Surrogate-model predictions

ML-r2SCAN+rVV10 gives I4/mcm Fe2B(101) on Pm-3m SrTl(100) a separation work of 2.27 J/m².
ML-r2SCAN+rVV10 predicts that orthorhombic Pt2Ge3 (100) on a cubic YPt3 (100) substrate has a separation work of 3.97 J/m².